Estimated by a model fitted to DFT

{"compound": "monoclinic Hf₂Te (001)/tetragonal TaRu (101) interface", "method": "ML-r2SCAN+rVV10", "W_sep [J m⁻²]": 2.35}